Estimates, from a fitted model

For each compound: ML-estimated average atomic volume [Å³]; ML-estimated Debye characteristic temperature [K]
MoIrC5O7: 15.6 250
SrY2PtO5: 13.4 390
Ni2SbH4GeS3N [P21/c]: 15.0 290
P2Ge3Se8: 26 180
Ba0.9Y0.1Pd3: 19.6 220
K2Ca3Se4O12: 16.5 300
Ni2Cr2PbO8F2: 12.8 360
NbAs2O7: 14.1 390
TeH8Se2Cl6: 18.2 180
Sr2PI: 35 220
MgB2H14N2: 9.0 380
C4K6Cl2N2OV: 22 240
VFeS8Te2 [P21/c]: 22 240
KZnCO3Cl: 17.3 300
NiAsH7P4F2O3 [P212121]: 12.4 300
CsTaS2O9: 15.8 260